Machine-learning estimates, not calculations

hexagonal Hf3Al3C5 (0001)/cubic perovskite RbGeI3 (110) interface; surrogate r2SCAN+rVV10 (remark: this method failed a lab check: work of separation); work of separation 1.27 J/m²
cubic TiRu (110)/rhombohedral ZnSnF6 (01-12) interface; surrogate r2SCAN+rVV10 (remark: this method failed a lab check: work of separation); work of separation 1.65 J/m²
cubic Si (100)/orthorhombic BaCO3 (101) interface; surrogate r2SCAN+rVV10; work of separation 0.9 J/m²
cubic PtP2 (110)/monoclinic Gd3BiO3 (100) interface; surrogate r2SCAN+rVV10; work of separation 1.61 J/m²